Machine-learning estimates, not calculations

At the ML-predicted HSE06 hybrid DFT level, the nitrogen–chlorine complex (N(i)–Cl(O)) in wurtzite BeO shows a binding energy (positive if they attract) (Cl_O(+1) + N_i(-3) → Cl_O–N_i(-2)) of 3.37 eV.

At the ML-predicted HSE06 hybrid DFT level, the copper–selenium complex (Cu(i)–Se(O)) in beta-Ga2O3 in C2/m, monoclinic (remark: shallow levels aren't counted) shows a transition level above valence band (+6/+4) of 0.26 eV.

At the estimated HSE06 hybrid DFT level, the beryllium–boron complex (Be(Ga)–B(Ga)) in cubic GaAs shows a binding energy (positive if they attract) (Fermi level at mid-gap) of -0.07 eV.

According to estimated HSE06 hybrid DFT, Zr migration by the interstitial mechanism in SiO2 in P3221 (α-quartz, charge +4) has a migration barrier of 1.05 eV.

According to ML-predicted HSE06 hybrid DFT, the gallium–germanium complex (Ga(i)–Ge(Ga)) in wurtzite GaN in P6_3mc, hexagonal has a binding energy (positive if they attract) (Ge_Ga(+1) + Ga_i(+1) → Ge_Ga–Ga_i(+2)) of -0.23 eV.

According to estimated HSE06 hybrid DFT, the nitrogen–manganese complex (N(i)–Mn(i)) in 2H-WSe2 has a binding energy (positive if they attract) (Mn_i(+2) + N_i(0) → Mn_i–N_i(+2)) of 1.44 eV.

According to ML-estimated HSE06 hybrid DFT, the magnesium–carbon complex (Mg(Ga)–C(Ga)) in zinc blende GaP has a binding energy (positive if they attract) (C_Ga(0) + Mg_Ga(-1) → C_Ga–Mg_Ga(-1)) of 0.31 eV.

According to ML-predicted HSE06 hybrid DFT, the scandium–magnesium complex (Sc(Ti)–Mg(Ti)) in rutile TiO2 (remark: shallow levels aren't counted) has a transition level above valence band (0/-1) of 0.43 eV.

According to ML-predicted HSE06 hybrid DFT, Fe on Si's site next to Ga on Si's site in zinc-blende SiGe in F-43m (an ordered alloy) has a binding energy (positive if they attract) (Fe_Si(0) + Ga_Si(-1) → Fe_Si–Ga_Si(-1)) of 0.04 eV.

According to ML-predicted HSE06 hybrid DFT, the cobalt–calcium complex (Co(i)–Ca(C)) in cubic diamond (C) has a binding energy (positive if they attract) (Ca_C(+1) + Co_i(+1) → Ca_C–Co_i(+2)) of 1.31 eV.

According to estimated HSE06 hybrid DFT, hydrogen interstitial migration in ZnTe in F-43m, cubic (zinc-blende, q = +1) has a migration barrier of 0.52 eV.

According to surrogate HSE06 hybrid DFT, the potassium–hydrogen complex (K(i)–H(i)) in α-Al2O3 in R-3c, rhombohedral has a binding energy (positive if they attract) (Fermi level at the valence band's top) of -0.1 eV.